Within ML-r2SCAN+rVV10, antimony (0001) bonded to hafnium carbide (001) (remark: this method failed a lab check) is found to have a contact angle of 0 degrees. Within ML-r2SCAN+rVV10, strontium (001) bonded to Si-terminated pentatungsten trisilicide (110) (remark: this method failed a lab check) is found to have a contact angle of 0 degrees. Within ML-r2SCAN+rVV10, gold (111) bonded to titanium monoboride (101) (remark: this method failed a lab check) is found to have a contact angle of 0 degrees. hafnium (0001) bonded to dinickel boride (101) was studied in ML-r2SCAN+rVV10 (remark: this method failed a lab check), where its contact angle equals 0 degrees. CuZn (110) bonded to lead fluoride (110) was studied in ML-r2SCAN+rVV10 (remark: this method failed a lab check), where its contact angle equals 135 degrees. Within ML-r2SCAN+rVV10, La(001) on BiOCl(001) (matlockite structure) (remark: this method failed a lab check) is found to have a contact angle of 71 degrees. Within ML-r2SCAN+rVV10, iridium (001) bonded to zinc metatitanate (0001) (remark: this method failed a lab check) is found to have a contact angle of 129 degrees. Within ML-r2SCAN+rVV10, aluminum (111) bonded to SnO2-terminated barium stannate (001) (remark: this method failed a lab check) is found to have a contact angle of 25 degrees. Within ML-r2SCAN+rVV10, titanium nitride (001) bonded to scandium diboride (10−11) (remark: this method failed a lab check) is found to have a contact angle of 90 degrees. cerium (001) bonded to B-terminated dimolybdenum boride (001) was studied in ML-r2SCAN+rVV10 (remark: this method failed a lab check), where its contact angle equals 0 degrees. Within ML-r2SCAN+rVV10, molybdenum (110) bonded to tantalum disilicide (10−11) (remark: this method failed a lab check) is found to have a contact angle of 72 degrees. thallium (0001) bonded to Al-terminated lithium aluminate (101) was studied in ML-r2SCAN+rVV10 (remark: this method failed a lab check), where its contact angle equals 69 degrees. aluminum (111) bonded to sodium oxide (110) was studied in ML-r2SCAN+rVV10 (remark: this method failed a lab check), where its contact angle equals 70 degrees. palladium (001) bonded to B-terminated magnesium diboride (0001) was studied in ML-r2SCAN+rVV10 (remark: this method failed a lab check), where its contact angle equals 0 degrees. lead (111) bonded to tungsten trioxide (010) was studied in ML-r2SCAN+rVV10 (remark: this method failed a lab check), where its contact angle equals 79 degrees. CuAu(101) on Si-ended V3Si(111) (A15 structure) was studied in ML-r2SCAN+rVV10 (remark: this method failed a lab check), where its contact angle equals 0 degrees. Within ML-r2SCAN+rVV10, AgMg(110) on LiCl(001) (rock salt structure) (remark: this method failed a lab check) is found to have a contact angle of 139 degrees. Within ML-r2SCAN+rVV10, iron (110) bonded to niobium disilicide (0001) (remark: this method failed a lab check) is found to have a contact angle of 53 degrees. Within ML-r2SCAN+rVV10, titanium aluminide (101) bonded to tungsten disilicide (001) (remark: this method failed a lab check) is found to have a contact angle of 37 degrees. Within ML-r2SCAN+rVV10, copper (001) bonded to Ti-terminated calcium titanate (010) (remark: this method failed a lab check) is found to have a contact angle of 112 degrees. Within ML-r2SCAN+rVV10, platinum (111) bonded to Al-terminated Nb2AlC (0001) (remark: this method failed a lab check) is found to have a contact angle of 0 degrees. NiAl(110) on Si-ended Mo5Si3(110) (W5Si3 structure) was studied in ML-r2SCAN+rVV10 (remark: this method failed a lab check), where its contact angle equals 61 degrees. Within ML-r2SCAN+rVV10, AgMg (110) bonded to BaO-terminated barium titanate (001) (remark: this method failed a lab check) is found to have a contact angle of 115 degrees. bismuth (0001) bonded to titanium monosilicide (110) was studied in ML-r2SCAN+rVV10 (remark: this method failed a lab check), where its contact angle equals 0 degrees.